Machine-learning estimates, not calculations

beta-Ga₂O₃, zirconium-phosphorus pair (Zr_Ga–P_O) | surrogate HSE06 hybrid DFT | binding energy (positive if they attract) (Fermi level at mid-gap) -0.63 eV